# Learned estimates of DFT results

formula, functional, remark, formation energy per atom [eV/atom]
amorphous (ZrO₂)₀.₆₈₇(Bi₂O₃)₀.₂₀₅(MgO)₀.₁₀₈, ML-r2SCAN+rVV10, a learned potential made the glass, -2.86
amorphous (SiO₂)₀.₅₈₂(Sc₂O₃)₀.₂₇₇(Al₂O₃)₀.₁₄₂, ML-r2SCAN+rVV10, a learned potential made the glass, -3.31
amorphous (In₂O₃)₀.₂₂(GeO₂)₀.₃₆₆(ZnO)₀.₃₄₁(SnO₂)₀.₀₇₃, ML-r2SCAN+rVV10, a learned potential made the glass, -1.72
amorphous Ga₁₇Si₁₅S₆₈, ML-r2SCAN+rVV10, a learned potential made the glass, -0.55
amorphous (Y₂O₃)₀.₃₇₄(HfO₂)₀.₅₆₁(Ta₂O₅)₀.₀₆₅, ML-r2SCAN+rVV10, a learned potential made the glass, -3.75
amorphous (PbO)₀.₆₆₃(In₂O₃)₀.₁₂₄(HfO₂)₀.₂₁₃, ML-r2SCAN+rVV10, a learned potential made the glass, -2.02
amorphous Si₀.₅₃Al₀.₂₄Y₀.₂₃O₀.₉₀₁N₀.₅₇₆, ML-r2SCAN+rVV10, a learned potential made the glass, -2.46
"amorphous Si₆₆C₃₄ (at.%, 2.157 g/cm3)", ML-r2SCAN+rVV10, a learned potential made the glass, 0.37
amorphous Ca69Al26N5 oxynitride with 31% N, ML-r2SCAN+rVV10, a learned potential made the glass, -2.48
amorphous (P₂O₅)₀.₄₃₁(La₂O₃)₀.₂₄₁(SiO₂)₀.₂₇₆(Ta₂O₅)₀.₀₅₂, ML-r2SCAN+rVV10, a learned potential made the glass, -2.97
amorphous (Ga₂O₃)₀.₆₂₅(In₂O₃)₀.₁₆₁(SnO₂)₀.₂₁₄, ML-r2SCAN+rVV10, a learned potential made the glass, -1.93
amorphous (ZrO₂)₀.₇₉₈(SnO₂)₀.₁₃₈(Ga₂O₃)₀.₀₆₄, ML-r2SCAN+rVV10, a learned potential made the glass, -3.24
amorphous Ta52Zr27Al21 oxynitride with 50% N, ML-r2SCAN+rVV10, a learned potential made the glass, -2.29
amorphous (Ta₂O₅)₀.₃₅₉(Sc₂O₃)₀.₃₁₆(TiO₂)₀.₂₉₁(La₂O₃)₀.₀₃₄, ML-r2SCAN+rVV10, a learned potential made the glass, -3.39
amorphous Ag₁₁Te₇₅Se₁₄, ML-r2SCAN+rVV10, a learned potential made the glass, 0.09
amorphous (B₂O₃)₀.₈₂₁(Sc₂O₃)₀.₀₆₆(SiO₂)₀.₁₁₃, ML-r2SCAN+rVV10, a learned potential made the glass, -2.67
amorphous Ge22Sb16S38Se24, ML-r2SCAN+rVV10, a learned potential made the glass, -0.23
amorphous Ga₁₉Ge₇Te₇₄, ML-r2SCAN+rVV10, a learned potential made the glass, -0.09
amorphous (MgO)₀.₈₆₂(Al₂O₃)₀.₀₆₄(SiO₂)₀.₀₇₄, ML-r2SCAN+rVV10, a learned potential made the glass, -2.94
amorphous Ge₇₀As₁₀Te₂₀ (at.%), ML-r2SCAN+rVV10, a learned potential made the glass, 0.15
amorphous Si₀.₆₄Sr₀.₂₆B₀.₁O₁.₂₂₉N₀.₃₀₇, ML-r2SCAN+rVV10, a learned potential made the glass, -2.64
amorphous (Ta₂O₅)₀.₆₅(Sc₂O₃)₀.₃₅, ML-r2SCAN+rVV10, a learned potential made the glass, -3.28
amorphous Zn59Ge29W12 oxide, ML-r2SCAN+rVV10, a learned potential made the glass, -1.77
amorphous (TiO₂)₀.₉₁₃(Ga₂O₃)₀.₀₈₇, ML-r2SCAN+rVV10, a learned potential made the glass, -3.12